Learned estimates of DFT results for real and hypothetical materials

ZrS2 monolayer in contact with Ta2Se by ML-r2SCAN+rVV10 with HSE06 band edges (remark: this method failed a lab check) -> Schottky barrier Φn 0.26 eV
SnS2 (0001) (P-3m1)/BaTiSi3O9 (0001) (P-6c2) heterojunction by ML-r2SCAN+rVV10 with HSE06 band edges -> valence band discontinuity ΔEv (positive if higher in SnS2) 0.97 eV
In0.75Al0.25P/Ge heterostructure, strained to Ge (110) by ML-HSE06 + SOC (remark: this method failed a lab check) -> valence band discontinuity ΔEv (positive if higher in In0.75Al0.25P) -1.01 eV
TaO2 (100) (P42/mnm)/NaRhO2 (10-14) (R-3m) Schottky contact by ML-r2SCAN+rVV10 with HSE06 band edges (remark: this method failed a lab check) -> Schottky barrier Φn 1.59 eV
Ba4Ca3Sn8Pd3 (I4/mmm) by ML-DFT (r2SCAN) -> modulus of rigidity (G) 22.7 GPa
HfCuIr4Au (P4/nmm), (2 1 0) slab by ML-r2SCAN+rVV10 -> WF 4.83 eV
Zn2TeS (I-42d), (1 1 0) slab by ML-DFT (r2SCAN) -> E_vac − E_VBM 5.81 eV
Be (0001)/SrF2 (111) by ML-r2SCAN+rVV10 with HSE06 band edges -> Schottky barrier Φn 3.60 eV
Rb2Cr2O7 (P21/c) by ML-DFT (r2SCAN) -> high-frequency relative permittivity 2.83
In (101)/LiCl (001) by ML-r2SCAN+rVV10 with HSE06 band edges -> Schottky barrier Φn 3.65 eV
Ni14GeAs (P4/mmm) by ML-DFT (r2SCAN) -> ωp 3.54 eV
ZrS2 monolayer in contact with Ir (110) by ML-r2SCAN+rVV10 -> unrelaxed W_sep 2.36 J m-2